Machine-learning estimates for known or invented materials (not simulated directly)

PdH in contact with diamond (110) by ML-r2SCAN => interfacial energy per unit area (γ_int) 3.70 J m⁻²
Ho on BAs(110) by ML-r2SCAN => interfacial energy per unit area (γ_int) -2.61 J m⁻²
PtTe₂ in contact with diamond (111) by ML-r2SCAN => interfacial energy per unit area (γ_int) 3.65 J m⁻²
LaCu₂ in contact with InGaP₂ (110) by ML-r2SCAN => interfacial energy per unit area (γ_int) -1.38 J m⁻²
Zr3In on CdZnTe2(001) by ML-r2SCAN => interfacial energy per unit area (γ_int) 0.00 J m⁻²
Gd₃Si₅ in contact with 4H-SiC (0001̄) by ML-r2SCAN => interfacial energy per unit area (γ_int) 1.73 J m⁻²
ScRh₃ in contact with ZnTe (001) by ML-r2SCAN => interfacial energy per unit area (γ_int) 0.18 J m⁻²
ScZn on AlGaAs2(001) by ML-r2SCAN => interfacial energy per unit area (γ_int) -0.54 J m⁻²
Ti₃Pd₅ in contact with F-terminated diamond (111) by ML-r2SCAN => interfacial energy per unit area (γ_int) -3.89 J m⁻²
Ir₂P in contact with In₂AsP (110) by ML-r2SCAN => interfacial energy per unit area (γ_int) 0.80 J m⁻²
Hf₂Pd in contact with SiGe (001) by ML-r2SCAN => interfacial energy per unit area (γ_int) 0.23 J m⁻²
ZrGe2 on Ge(001) by ML-r2SCAN => interfacial energy per unit area (γ_int) 0.97 J m⁻²